Pb$_2$CO$_3$F$_2$ in Pbcn by ML-r2SCAN meta-GGA (remark: without LO-TO splitting) -> top zone-centre optical mode 1524 cm^-1
Si4ON4H2 in Cmc21, (100) surface by ML-r2SCAN meta-GGA -> ionization potential (IP) 6.98 eV
Co$_4$Ni$_2$Cr in P4/mmm by ML-r2SCAN meta-GGA -> bulk modulus K 183 GPa
YSc$_2$O$_3$ in P$\bar{3}$m1, (10$\bar{1}$2) facet by ML-r2SCAN meta-GGA -> H adsorption energy (r2SCAN) -0.94 eV
Sn$_3$CdGeTe$_3$S$_2$ in P3m1 by ML-r2SCANh -> estimated E$_g$ 0.99 eV
Amm2 KNbO$_3$(010) on an Im$\bar{3}$m W(100) substrate by ML-r2SCAN+rVV10 (remark: this method failed a lab check) -> interface separation energy 2.19 J/m²
junction between GaAs and Al$_{0.3125}$Ga$_{0.6875}$As$_{0.375}$Sb$_{0.625}$ grown on GaAs(001) by ML-HSE06 with spin–orbit coupling (remark: this method failed a lab check) -> band offset CBM(Al$_{0.3125}$Ga$_{0.6875}$As$_{0.375}$Sb$_{0.625}$) − CBM(GaAs) 0.28 eV
ordered Mg$_{0.25}$Zn$_{0.75}$S in P$\bar{4}$3m, (1 0 0) facet, from the bulk band edges by ML-r2SCAN meta-GGA -> ionization potential (IP) 6.04 eV
junction between β-Al$_{1.5}$In$_{0.25}$Ga$_{0.25}$O$_3$ and β-(Al$_x$Ga$_{1-x}$)$_2$O$_3$ (x = 0.375) grown on β-Al$_{0.25}$In$_{0.25}$Ga$_{1.5}$O$_3$(001) by an ML model of a dielectric-dependent hybrid with spin–orbit coupling (remark: this method failed a lab check) -> band offset VBM(β-Al$_{1.5}$In$_{0.25}$Ga$_{0.25}$O$_3$) − VBM(β-Al$_{0.75}$Ga$_{1.25}$O$_3$) -0.25 eV
AlAuS$_2$ in Ibam, $\mathrm{V_{S}}$ by ML-HSE06 hybrid DFT (remark: further charges may be stable) -> acceptor ionization energy (−1/0) 1.89 eV
PtCuS$_2$ in I4$_1$/amd by ML-HSE06 hybrid DFT -> estimated E$_g$ 0.00 eV
SnZnO$_3$ in R$\bar{3}$, $\mathrm{Cr_{Sn}}$ by ML-r2SCAN with HSE06 band edges (remark: further charges may be stable) -> acceptor ionization energy (−1/0) 2.44 eV